Estimates, from a fitted model

# ML-estimated Debye temperature [kelvin]; ML-estimated formation enthalpy [eV/atom]; ML-estimated shear modulus [GPa]; ML-estimated volume per atom [Å³]
GaNb₄Se₅ | 275 -0.89 48 19.72
YbSiRh [Pnma] | 271 -1.00 51 17.07
TaPRh | 322 -0.84 90 13.95
Na₂V₄Mn₄O₁₅ | 451 -2.33 38 12.47
K₀.₉₅Zn₀.₁₈₆Fe₁.₆₇₄Se₂ | 198 -0.75 15 22.7
HfPt1.5Au1.5 | 222 -0.80 64 16.72
SmW₂Si₂C | 366 -0.45 100 15.57
LuB₂Pt₂C | 317 -0.59 90 12.47
EuCoRh₂ | 219 -0.34 47 16.42
IrPd7 | 284 0.04 59 14.63
SrCu₂As₁.₄₉Sb₀.₅₁ | 233 -0.57 25 19.89
K₀.₉₈Na₀.₀₂FeS₂O₈ | 392 -1.77 26 13.63
ZnInLiSe₃ [F4̄3m] | 233 -0.93 18 24.7
Sr₂Mg₃(PO₄)₂(TeO₃)₂ | 394 -2.58 37 13.28
Re₀.₂₇Mo₀.₇₃ [P4₂/mnm] | 414 0.00 130 15.32
Mo₀.₄₉Re₀.₅₁ | 377 0.01 130 15.05